formula; method; remark; mean bond length [Å]
amorphous Zr30Lu27Ti25Al18 oxide; ML-r2SCAN+rVV10; a learned potential made the glass; 2.079
a-Sn0.76Al0.24Ox; ML-r2SCAN+rVV10; a learned potential made the glass; 2.020
a-Ba0.5Pb0.35W0.15O1.3; ML-r2SCAN+rVV10; a learned potential made the glass; 2.484
a-Sn0.78Ga0.15W0.07Ox; ML-r2SCAN+rVV10; a learned potential made the glass; 2.032